Surrogate-model predictions

At the ML-r2SCAN+rVV10 level, Pmc21 InGaN2 (110) [wurtzite (10-10)] grown on R-3m KErTe2 (10-11) shows a work of separation of 0.77 J/m².
At the ML-r2SCAN+rVV10 level, Fm-3m Co (100) grown on Pnnm Bi2O2S (110) (remark: this method failed a lab check: work of separation) shows a work of separation of 1.31 J/m².
At the ML-r2SCAN+rVV10 level, R-3m CdCN2 (01-12) grown on Cmc21 Gd3GaO6 (110) shows a work of separation of 1.19 J/m².
According to ML-r2SCAN+rVV10, F-43m HoNiSb (110) grown on Fd-3m Ca2Nb2O7 (110) has a work of separation of 0.98 J/m².
At the ML-r2SCAN+rVV10 level, I4/mcm Cr5B3(001) on Fm-3m CdO(100) (remark: this method failed a lab check: work of separation) shows a work of separation of 3.68 J/m².
At the ML-r2SCAN+rVV10 level, Sr(111) on MgB-ended MgB2(10−14) (aluminium diboride structure) (remark: this method has passed no lab check, and failed one on pairs that react) shows a work of separation of 1.68 J/m².
At the ML-r2SCAN+rVV10 level, P63/mmc NbSe2 (0001) grown on P42/mnm GeO2 (110) (remark: this method failed a lab check: work of separation) shows a work of separation of 0.32 J/m².
According to ML-r2SCAN+rVV10, R-3m B13C2 (01-12) grown on Fm-3m SrCl2 (111) (remark: this method failed a lab check: work of separation) has a work of separation of 0.87 J/m².
According to ML-r2SCAN+rVV10, R-3m Sr2NBr (0001) grown on I4/mmm Sr2TiO4 (001) has a work of separation of 0.29 J/m².
According to ML-r2SCAN+rVV10, Pm-3m TiTc (110) grown on P-421c Pd4Se (001) has a work of separation of 4.48 J/m².
At the ML-r2SCAN+rVV10 level, R-3m Bi(0001) on P63/mmc NiSb(10-10) shows a work of separation of 0.54 J/m².
At the ML-r2SCAN+rVV10 level, Fm-3m Pb (111) grown on R-3m LiRhO2 (10-14) (remark: this method failed a lab check: work of separation) shows a work of separation of 1.44 J/m².